DyLaSrO4 (Pnma), absolute temperature 300 K
functional: ML-r2SCAN meta-GGA
isotopically pure κph: 4 W m-1 K-1

SnRb (I41/acd), absolute temperature 300 K
functional: ML-r2SCAN meta-GGA
isotopically pure κph: 0.30 W m-1 K-1

Cu3Ga9Te2As6S4 (Fdd2)
functional: ML-r2SCAN meta-GGA
average lattice thermal conductivity κL at 300 K without isotope scattering (Boltzmann transport equation, r2SCAN): 6 W m-1 K-1

SnMgS3 (R-3c)
functional: ML-r2SCAN meta-GGA
average lattice thermal conductivity κL at 300 K without isotope scattering (Boltzmann transport equation, r2SCAN): 5 W m-1 K-1

Bi2Pb2Te4Se (P-3m1)
functional: ML-r2SCAN+rVV10
average lattice thermal conductivity κL at 300 K without isotope scattering (Boltzmann transport equation, r2SCAN): 1.0 W m-1 K-1

B26P3 (P-1), absolute temperature 300 K
functional: ML-r2SCAN+rVV10
isotopically pure κph: 113 W m-1 K-1

Ba2WO7Te (P21)
functional: ML-r2SCAN meta-GGA
average lattice thermal conductivity κL at 300 K without isotope scattering (Boltzmann transport equation, r2SCAN): 0.8 W m-1 K-1

Al3Na4Ge3O12Br (P-43n), absolute temperature 300 K
functional: ML-r2SCAN meta-GGA
isotopically pure κph: 4 W m-1 K-1

MgSSeCl (P21/c), absolute temperature 300 K
functional: ML-r2SCAN+rVV10
isotopically pure κph: 2.8 W m-1 K-1

Nb2HfO7 (C2/c), temperature: 300
functional: ML-r2SCAN meta-GGA
average lattice thermal conductivity κL at 300 K without isotope scattering (Boltzmann transport equation, r2SCAN): 5 W m-1 K-1

ZnCaOTe (P63mc), absolute temperature 300 K
functional: ML-r2SCAN meta-GGA
isotopically pure κph: 4 W m-1 K-1

NaLaSiPbS6 (P21)
functional: ML-r2SCAN meta-GGA
average lattice thermal conductivity κL at 300 K without isotope scattering (Boltzmann transport equation, r2SCAN): 0.6 W m-1 K-1

ZrHf7Ge8O32 (R32), absolute temperature 300 K
functional: ML-r2SCAN meta-GGA
isotopically pure κph: 6 W m-1 K-1

Sn2ZnBa2O7 (P-421m), absolute temperature 300 K
functional: ML-r2SCAN meta-GGA
isotopically pure κph: 1.8 W m-1 K-1

Ti2Ir2SnS (I-42d)
functional: ML-r2SCAN meta-GGA
average lattice thermal conductivity κL at 300 K without isotope scattering (Boltzmann transport equation, r2SCAN): 11 W m-1 K-1

Fe2Nb2Ca4RaO13 (P1)
functional: ML-r2SCAN+rVV10
average lattice thermal conductivity κL at 300 K without isotope scattering (Boltzmann transport equation, r2SCAN): 2.4 W m-1 K-1

Cu2SbScTe4 (I-4), at 300 K
functional: ML-r2SCAN+rVV10
isotopically pure κph: 1.2 W m-1 K-1

InMgLiSe3 (Cm), absolute temperature 300 K
functional: ML-r2SCAN+rVV10
isotopically pure κph: 7 W m-1 K-1

BeZnSe2 (Pna21), absolute temperature 300 K
functional: ML-r2SCAN meta-GGA
isotopically pure κph: 17 W m-1 K-1

CaGaCH (P3m1)
functional: ML-r2SCAN+rVV10
average lattice thermal conductivity κL at 300 K without isotope scattering (Boltzmann transport equation, r2SCAN): 15 W m-1 K-1

Sn2Ag3Si3P6 (I-43m), temperature: 300
functional: ML-r2SCAN meta-GGA
average lattice thermal conductivity κL at 300 K without isotope scattering (Boltzmann transport equation, r2SCAN): 1.1 W m-1 K-1

V2CoS6 (P-1), absolute temperature 300 K
functional: ML-r2SCAN+U
isotopically pure κph: 7 W m-1 K-1

MoInBa2O5 (Cmc21), absolute temperature 300 K
functional: ML-r2SCAN+rVV10
isotopically pure κph: 4 W m-1 K-1

ScGeNbO6 (P1), absolute temperature 300 K
functional: ML-r2SCAN meta-GGA
isotopically pure κph: 7 W m-1 K-1

Ti2Rb2O5 (Pbam), absolute temperature 300 K
functional: ML-r2SCAN meta-GGA
isotopically pure κph: 2.8 W m-1 K-1

GdGe2O5 (Pbam), absolute temperature 300 K
functional: ML-r2SCAN+U
isotopically pure κph: 9 W m-1 K-1

PaS2O8Cl (P-3m1), absolute temperature 300 K
functional: ML-r2SCAN meta-GGA
isotopically pure κph: 1.5 W m-1 K-1

W5La36AsO72 (P-1), absolute temperature 300 K
functional: ML-r2SCAN meta-GGA
isotopically pure κph: 2.7 W m-1 K-1

In2ZrK4S7O (P21/m), absolute temperature 300 K
functional: ML-r2SCAN+rVV10
isotopically pure κph: 1.0 W m-1 K-1

MgCsSb (P4/nmm), temperature: 300
functional: ML-r2SCAN+rVV10
average lattice thermal conductivity κL at 300 K without isotope scattering (Boltzmann transport equation, r2SCAN): 2.6 W m-1 K-1

MgCaLi2P2 (P3m1), temperature: 300
functional: ML-r2SCAN meta-GGA
average lattice thermal conductivity κL at 300 K without isotope scattering (Boltzmann transport equation, r2SCAN): 4 W m-1 K-1

PtMnAgO4 (Imma), absolute temperature 300 K
functional: ML-r2SCAN+U
isotopically pure κph: 5 W m-1 K-1